Estimates for ideal, clean interfaces

F-43m NiMnSb(100) on Fddd TiSi2(001) by ML-predicted r²SCAN+rVV10 => work of separation 3.32 J m⁻²
P6_3mc PbI2 (0001)/R-3m TlErS2 (0001) stack by ML-predicted r²SCAN+rVV10 => work of separation 0.18 J m⁻²
Tl(0001) on TiO2(001) (brookite structure) by ML-predicted r²SCAN+rVV10 (remark: this method failed a lab check: a work of adhesion's change between two substrates) => work of separation 0.5 J m⁻²
Fd-3m LaPt2 (111)/P4/ncc Sr3SiO5 (110) stack by ML-predicted r²SCAN+rVV10 (remark: this method failed a lab check: work of separation) => work of separation 1.69 J m⁻²
I4/mcm Co2B (101)/Fm-3m Au (110) stack by ML-predicted r²SCAN+rVV10 => work of separation 2.9 J m⁻²
P63/mmc PdTe(0001) on P-3m1 SrMg2Sb2(0001) by ML-predicted r²SCAN+rVV10 (remark: this method failed a lab check: work of separation) => work of separation 1.72 J m⁻²
Fd-3m LaMg2 (100)/P4_2/mnm TiO2 (100) stack by ML-predicted r²SCAN+rVV10 (remark: this method failed a lab check: work of separation) => work of separation 2.43 J m⁻²
I4/mcm CuAl2 (101)/Fm-3m Rh (100) stack by ML-predicted r²SCAN+rVV10 => work of separation 4.89 J m⁻²
Im-3m Na(110) on Fm-3m HoTe(100) by ML-predicted r²SCAN+rVV10 => work of separation 0.59 J m⁻²
NbB (010) covered by Pt (001) by ML-predicted r²SCAN+rVV10 (remark: this method has passed no lab check, and failed one on pairs that react) => work of separation 5.64 J m⁻²
P63/mmc AuSn(10-11) on Pnma Ir2Si(001) by ML-predicted r²SCAN+rVV10 => work of separation 2.56 J m⁻²
Pm-3m CoAl (100)/P6_3/mmc Ti2InN (0001) stack by ML-predicted r²SCAN+rVV10 => work of separation 5.7 J m⁻²
Pm-3m CuAu3 (100)/Pnma IrGe (001) stack by ML-predicted r²SCAN+rVV10 => work of separation 2.71 J m⁻²
Pm-3m ScRh3 (111)/F-43m GaP (110) stack by ML-predicted r²SCAN+rVV10 (remark: this method failed a lab check: work of separation) => work of separation 2.72 J m⁻²
I4/mcm W5Si3 (100)/I4/mmm ZrH2 (112) stack by ML-predicted r²SCAN+rVV10 => work of separation 2.37 J m⁻²
Fd-3m ZrMo2 (110)/P2_1/c LaTaO4 (100) stack by ML-predicted r²SCAN+rVV10 (remark: this method failed a lab check: work of separation) => work of separation 2 J m⁻²
Im-3m Cr (110)/P6/mmm TaB2 (10-12) stack by ML-predicted r²SCAN+rVV10 => work of separation 4.65 J m⁻²
P-6m2 MoP (10-11)/R-3m KLaTe2 (0001) stack by ML-predicted r²SCAN+rVV10 (remark: this method failed a lab check: work of separation) => work of separation 0.33 J m⁻²
AgMg(110) on PdSi(011) (MnP structure) by ML-predicted r²SCAN+rVV10 (remark: this method has passed no lab check, and failed one on pairs that react) => work of separation 2.25 J m⁻²
P6_3/mmc Lu (10-10)/Pnma SrNbO3 (010) stack by ML-predicted r²SCAN+rVV10 => work of separation 2.4 J m⁻²
P6_3/mcm Sc5Ge3 (10-10)/R-3 Pd20Te7 (01-12) stack by ML-predicted r²SCAN+rVV10 => work of separation 3.45 J m⁻²
F-43m SiC(110) on F-43m TaRuSb(110) by ML-predicted r²SCAN+rVV10 => work of separation 3.29 J m⁻²
P-3m1 Ta2C(01-11) on P4/mmm PdHg(110) by ML-predicted r²SCAN+rVV10 => work of separation 2.52 J m⁻²
R-3m Ti8C5 (0001)/Pnma Nb2C (011) stack by ML-predicted r²SCAN+rVV10 => work of separation 4.25 J m⁻²
P6_3/mmc Co (10-10)/Fm-3m TmN (100) stack by ML-predicted r²SCAN+rVV10 (remark: this method failed a lab check: work of separation) => work of separation 2.26 J m⁻²
Fm-3m InTe (100)/Cmcm Hf3AlN (010) stack by ML-predicted r²SCAN+rVV10 => work of separation 2.52 J m⁻²
Fm-3m TaC (100)/Fm-3m DyH2 (111) stack by ML-predicted r²SCAN+rVV10 => work of separation 2.01 J m⁻²
Pnma FeB(110) on R-3m RbHoSe2(10-14) by ML-predicted r²SCAN+rVV10 (remark: this method failed a lab check: work of separation) => work of separation 1.11 J m⁻²
P6/mmm YB2(11-20) on C2/m MgV2O6(001) by ML-predicted r²SCAN+rVV10 (remark: this method failed a lab check: work of separation) => work of separation 2.26 J m⁻²
P4/mmm CuAu (101)/Pnma MoO3 (100) stack by ML-predicted r²SCAN+rVV10 (remark: this method failed a lab check: work of separation) => work of separation 0.62 J m⁻²
Pmna PdP2O6 (010)/I4/mmm Ca4P2O (001) stack by ML-predicted r²SCAN+rVV10 => work of separation 0.88 J m⁻²
Fm-3m NaH (100)/C2/m HgCdO2 (11-1) stack by ML-predicted r²SCAN+rVV10 => work of separation 0.85 J m⁻²